Crystal  Space group  System  Theory  Remark  Formation energy E_f of the defect with charge 0 for a Fermi level at the top of the valence band [eV]
cubic Ge1 Sc2 Se4  Fd-3m, no. 227  As-for-Se substitution, at the allowed chemical potentials that minimize its formation energy  ML-r2SCAN+rVV10 with HSE06 band edges  further charges may be stable  1.36
monoclinic B2 S6 Sr3  C2/c, no. 15  Mn-for-Sr substitution, at the allowed chemical potentials that minimize its formation energy  ML-r2SCAN with HSE06 band edges  further charges may be stable  0.93
monoclinic Ca2 P2 S6  P2₁/c, no. 14  N-for-S substitution, at the allowed chemical potentials that minimize its formation energy  ML-r2SCAN with HSE06 band edges  further charges may be stable  2.56
CaCuAs  P63/mmc  Mg on Ca's site, in the growth that favours it most  ML-r2SCAN with HSE06 band edges  further charges may be stable  0.31
orthorhombic germanium monosulfide (GeS)  Pca2₁, no. 29  Ge self-interstitial, at the allowed chemical potentials that minimize its formation energy  ML-r2SCAN+rVV10 with HSE06 band edges  further charges may be stable  2.32
Zn4Te3Se  R3m  Mg on Zn's site, in the growth that favours it most  ML-r2SCAN+rVV10 with HSE06 band edges  further charges may be stable  0.08
cation-ordered rock salt lithium orthoniobate  -  F-for-O substitution, at the allowed chemical potentials that minimize its formation energy  ML-r2SCAN with HSE06 band edges  further charges may be stable  1.38
BeGa2Te4  P4122  interstitial Ga, in the growth that favours it most  ML-r2SCAN with HSE06 band edges  further charges may be stable  1.97
tetragonal As1 La1 O1 Zn1  P4/nmm, no. 129  N-for-O substitution, at the allowed chemical potentials that minimize its formation energy  ML-r2SCAN with HSE06 band edges  further charges may be stable  1.22
Cu2CdSnSSe3  Cm  In on Cd's site, in the growth that favours it most  ML-r2SCAN+rVV10 with HSE06 band edges  further charges may be stable  0.48
orthorhombic In1 La3 O6  Cmc2₁, no. 36  La self-interstitial, at the allowed chemical potentials that minimize its formation energy  ML-r2SCAN with HSE06 band edges  further charges may be stable  5.43
tetragonal indium phosphate (InPO₄)  I4₁/a, no. 88  Te-for-P substitution, at the allowed chemical potentials that minimize its formation energy  ML-r2SCAN with HSE06 band edges  further charges may be stable  2.77
rhombohedral silicon oxide phosphate (Si₅O(PO₄)₆)  R-3, no. 148  interstitial H atom, at the allowed chemical potentials that minimize its formation energy  ML-r2SCAN with HSE06 band edges  further charges may be stable  3.19
Cs3Ga4AgS8  P-1  interstitial Ga, in the growth that favours it most  ML-r2SCAN with HSE06 band edges  further charges may be stable  2.89
orthorhombic B14 Ca1 Mg1  Imma, no. 74  Be-for-B substitution, at the allowed chemical potentials that minimize its formation energy  ML-r2SCAN with HSE06 band edges  further charges may be stable  1.77
orthorhombic Cs2 P2 Sn1  Ibam, no. 72  Cs on the P site, at the allowed chemical potentials that minimize its formation energy  ML-r2SCAN with HSE06 band edges  further charges may be stable  2.09